Properties predicted by machine learning for known or invented materials.

With ML-hybrid DFT (HSE06), we obtain for a selenium antisite on the aluminum site (Se_Al) in aluminum selenide [Cc] (remark: further charges may be stable) a (+/0) donor level above the valence band of 0.51 eV. Calculations on interstitial hydrogen (H_i) in CaWON2 [P1] with ML-r2SCAN with HSE06 band edges (remark: further charges may be stable) yield a (+/0) donor level above the valence band of 1.61 eV. With ML-DD-RSH-CAM, we obtain for fluorine replacing oxygen (F_O) in barium peroxide [I4/mmm] (remark: further charges may be stable) a (+/0) donor level above the valence band of 2.06 eV. With ML-r2SCAN+rVV10 with HSE06 band edges, we obtain for Se on O's site in SnHAsO4 [P21/c] (remark: further charges may be stable) a (+/0) donor level above the valence band of 0.86 eV. With ML-hybrid DFT (HSE06), we obtain for chlorine replacing oxygen (Cl_O) in tin dioxide [P4_2/mnm] (remark: further charges may be stable) a (+/0) donor level above the valence band of 2.85 eV. With ML-hybrid DFT (HSE06), we obtain for a vacant boron site (Va_B) in Cs6CaCd2B2As6 [C2/c] (remark: further charges may be stable) a (+/0) donor level above the valence band of 0.51 eV. Calculations on La on Ca's site in Ca2PdO4 [Pbam] with ML-DD-RSH-CAM (remark: further charges may be stable) yield a (+/0) donor level above the valence band of 2.19 eV. Calculations on a vacant nitrogen site (Va_N) in ZnHfN2 [P3m1] with ML-DD-RSH-CAM (remark: further charges may be stable) yield a (+/0) donor level above the valence band of 3.07 eV. With ML-r2SCAN+rVV10 with HSE06 band edges, we obtain for bromine replacing selenium (Br_Se) in arsenic triselenide [P2_1/c] (remark: further charges may be stable) a (+/0) donor level above the valence band of 1.15 eV. With ML-DD-RSH-CAM, we obtain for carbon replacing oxygen (C_O) in lanthanum selenite [Pnma] (remark: further charges may be stable) a (+/0) donor level above the valence band of 3.28 eV. Calculations on Te vacancy in K2Te [Fm-3m] with ML-DD-RSH-CAM (remark: further charges may be stable) yield a (+/0) donor level above the valence band of 3.02 eV. Calculations on a sulfur antisite on the zinc site (S_Zn) in ordered Hg0.75Zn0.25S [P-43m] with ML-DD-RSH-CAM (remark: further charges may be stable) yield a (+/0) donor level above the valence band of 0.90 eV.